Machine-learning estimates, not calculations

According to ML-estimated r2SCAN+rVV10, Ir(001) on V-ended V2AlC(0001) (211 MAX structure) (remark: this method has passed no lab check, and failed one on pairs that react) has a work of separation of 6.6 J/m².
According to ML-estimated r2SCAN+rVV10, the CdCl2(0001)/Cu2HgSiSe4(010) interface has a work of separation of 0.23 J/m².
At the ML-estimated r2SCAN+rVV10 level, the CaTi2O4(001)/V(110) interface shows a work of separation of 3.06 J/m².
According to ML-estimated r2SCAN+rVV10, the V3Sb(110)/InTe(110) interface has a work of separation of 3.08 J/m².
According to ML-estimated r2SCAN+rVV10, Rh(001) on ZrN(001) (rock salt structure) (remark: this method has passed no lab check, and failed one on pairs that react) has a work of separation of 3.89 J/m².
According to ML-estimated r2SCAN+rVV10, Pmmn TaNi3(010) on P21/c ZrO2(110) (remark: this method failed a lab check: work of separation) has a work of separation of 2.15 J/m².
At the ML-estimated r2SCAN+rVV10 level, Al(111)/Ti2N(111) (remark: this method has passed no lab check, and failed one on pairs that react) shows a work of separation of 2.43 J/m².
According to ML-estimated r2SCAN+rVV10, Cmcm NbB(111) on P42/m PdS(110) (remark: this method failed a lab check: work of separation) has a work of separation of 2.44 J/m².
At the ML-estimated r2SCAN+rVV10 level, the TiS3(001)/LiOH(001) interface shows a work of separation of 0.2 J/m².
At the ML-estimated r2SCAN+rVV10 level, the Li(100)/ThNi2(10-11) interface shows a work of separation of 1.4 J/m².
According to ML-estimated r2SCAN+rVV10, the NbP(001)/Na(100) interface has a work of separation of 1.29 J/m².
At the ML-estimated r2SCAN+rVV10 level, the MoC(11-20)/SbI3(0001) interface (remark: this method failed a lab check: work of separation) shows a work of separation of 1.12 J/m².